Surrogate-model predictions

| compound | functional | remark | W_sep [J m-2] |
|---|---|---|---|
| cubic Co₂MnSi(111) covered by bcc Ta(111) | ML-estimated r2SCAN+rVV10 | - | 4.93 |
| tetragonal MgH₂(101) covered by trigonal Ti₃O(0001) | ML-estimated r2SCAN+rVV10 | this method failed a lab check: work of separation | 2.53 |
| cubic AlAs(110) covered by cubic MgAl₂O₄(110) | ML-estimated r2SCAN+rVV10 | - | 1.61 |
| tetragonal BiOF(001) covered by tetragonal BaO₂(001) | ML-estimated r2SCAN+rVV10 | - | 0.82 |
| tetragonal FeGa₃(001) covered by hexagonal LaGa₂(10-12) | ML-estimated r2SCAN+rVV10 | this method failed a lab check: work of separation | 2.37 |
| bcc Li(110) covered by cubic TbHg(111) | ML-estimated r2SCAN+rVV10 | - | 1.48 |
| P63/mmc Pt2Si3(0001) on Cmc21 Ag2GeS3(010) | ML-estimated r2SCAN+rVV10 | this method failed a lab check: work of separation | 1.61 |
| orthorhombic Ba₂ZnSb₂(010) covered by cubic Nb₃Al₂C(100) | ML-estimated r2SCAN+rVV10 | this method failed a lab check: work of separation | 1.65 |
| trigonal Sm₂O₂Se(01-11) covered by cubic LaP(100) | ML-estimated r2SCAN+rVV10 | - | 0.74 |
| hexagonal PbI₂(0001) covered by rhombohedral MoB₂(10-14) | ML-estimated r2SCAN+rVV10 | this method failed a lab check: work of separation | 0.5 |
| Sn(100) on MgF₂(101) (rutile structure) | ML-estimated r2SCAN+rVV10 | this method failed a lab check: a work of adhesion's change between two substrates | 0.3 |
| rhombohedral LaAlO₃(0001) covered by bcc Nb(110) | ML-estimated r2SCAN+rVV10 | this method failed a lab check: work of separation | 1.51 |